Estimates for ideal, clean interfaces

| formula | functional | remark | W_sep [J/m^2] |
|---|---|---|---|
| fcc Rh (100) with a cubic TmMg (100) overlayer | surrogate r²SCAN+rVV10 | - | 4.8 |
| cubic ZrMo2 (110) with a bcc Ra (110) overlayer | surrogate r²SCAN+rVV10 | - | 1.7 |
| K(110) on VC(110) (rock salt structure) | surrogate r²SCAN+rVV10 | this method has passed no lab check, and failed one on pairs that react | 1.3 |
| Pt(001) on Mo2N(100) (anti-anatase structure) | surrogate r²SCAN+rVV10 | this method has passed no lab check, and failed one on pairs that react | 4.3 |
| R-3m Bi(0001) on P63mc ZnS(0001)A | surrogate r²SCAN+rVV10 | this method failed a lab check: work of separation | 0.3 |
| wurtzite-derived Zn2PN3 (100) with a hexagonal Ru (0001) overlayer | surrogate r²SCAN+rVV10 | this method failed a lab check: work of separation | 1.9 |
| hexagonal Pd2Si (11-21) with a fcc Pd (111) overlayer | surrogate r²SCAN+rVV10 | - | 3.9 |
| Pnma PtSi(100) on I4/mmm TiGa3(112) | surrogate r²SCAN+rVV10 | - | 2.5 |
| C15 ScNi2 (111) with an orthorhombic Ru5Si3 (100) overlayer | surrogate r²SCAN+rVV10 | - | 4.6 |
| Fd-3m YNi2(110) on P-6m2 InSe(0001) | surrogate r²SCAN+rVV10 | this method failed a lab check: work of separation | 1.4 |
| Cc Cu2SiSe3(010) on P-3m1 Mg3Nb6O11(11-20) | surrogate r²SCAN+rVV10 | - | 1.2 |
| Immm V3B4(001) on P63mc CdBr2(0001) [4H polytype] | surrogate r²SCAN+rVV10 | this method failed a lab check: work of separation | 1 |